Note: every value here is a machine-learned estimate of the named method's result; none was calculated or measured. Some random noise has been added.

The table lists the ML-r2SCAN energy of segregation (dopant at the optimal interface site minus dopant in the semiconductor) for interstitial Ru at the interface of Nb3Rh on Si(001) (remark: an idealized interface) as -2.1 eV.
With ML-r2SCAN, the solute segregation energy (energy with the dopant at its preferred interface site less that with it in the semiconductor) for substitutional Bi sitting between the Cu film and the Si(111) surface (remark: an idealized interface) is about -1.22 eV.
For a layer of V(110) on a substrate of fluorite-type PbF2(111) with 8.9 H atoms per square nanometre sandwiched between them (remark: not checked against measurements), the work of adhesion (energy per area to part the interface into relaxed surfaces, leaving the impurity where the energy is lower) expected from ML-r2SCAN is 0.8 J/m2.
ML-HSE06 predicts the pair binding energy for the nearest-neighbour pair of the H interstitial and the Ag-on-Ge substitution in germanium (remark: all defects neutral) to be 1.1 eV.
The value we adopt for the ML-r2SCAN relaxed interfacial work of separation of an interface holding 2.0 atoms/nm² of H between Pd(001) and TiO2(110) (rutile structure) (remark: not checked against measurements) is 0.7 J/m2.
With ML-HSE06, the association energy (energy released on pairing, with all species neutral) for Si containing one Zn atom in an interstitial position and the Pd_i defect as nearest neighbours is 0.85 eV.
The neutral-state binding energy for a single O interstitial next to Ta at an interstitial site in La2O3 (P-3m1), according to ML-HSE06, is 4.5 eV.
What does ML-HSE06 give for the neutral-pair binding energy (positive when the pair is more stable than its separate neutral parts) of the nearest-neighbour pair of one Cl atom in an interstitial position and an extra Cl atom between lattice sites in AlN (P63mc)? 1.0 eV.
With the ML-r2SCAN+rVV10 functional, the work of separation (relaxed separated slabs minus the joined interface, per unit area, with the impurity on its preferred side) for B-ended TiB2(0001) (aluminium diboride structure) covered first with 0.22 ML of F and then with Pt(111) (remark: this method has passed no lab check, and failed one on pairs that react) works out to about 1.81 J/m2.
The ML-r2SCAN prediction for the interfacial segregation energy (energy at the preferred interface site, taking the semiconductor interior as zero) of a single Pt interstitial at the NiSi/SiGe(110) interface (remark: an idealized interface) is -2.9 eV.
The predicted overall cluster binding energy (all species neutral, positive when more stable than the fully separated parts) for a dopant-vacancy complex of composition Te2B2V in Si (Fd-3m), using ML-HSE06, is 7.8 eV.
The ML-HSE06 functional places the complex binding energy (sum of the two neutral formation energies minus that of the neutral pair) for the 1NN complex of one Li atom in an interstitial position with an extra Sc atom between lattice sites in silicon at 0.9 eV.
The value we adopt for the ML-r2SCAN interfacial work of separation of an interface holding 0.42 ML of N between Mg(0001) and Ti-ended 211 MAX-type Ti2AlN(0001) (remark: not checked against measurements) is 2.6 J/m².
For the 1NN complex of H on the Se sublattice with one Al atom in an interstitial position in ZnSe, we find the ML-HSE06 neutral-pair binding energy (positive when the pair is more stable than its separate neutral parts) to be 2.4 eV.
